A fitted model's guesses (not simulated directly)

YInN2 (R-3m), neutral N vacancy, N-rich by ML-r2SCAN meta-GGA => defect formation energy 2.69 eV
CeTh3C4 (P4/mmm), (001) surface by ML-r²SCAN+rVV10 => work function φ 2.60 eV